Machine-learning estimates, not calculations

{"compound": "hexagonal YSi2(11-20) on top of tetragonal CuAlSe2(101)", "method": "estimated r²SCAN+rVV10", "remark": "this method failed a lab check: work of separation", "interface separation energy [J m⁻²]": 0.85}
{"compound": "P63/mmc Zr(0001) on P63/mmc BaAgSb(0001)", "method": "estimated r²SCAN+rVV10", "remark": "this method failed a lab check: work of separation", "interface separation energy [J m⁻²]": 0.72}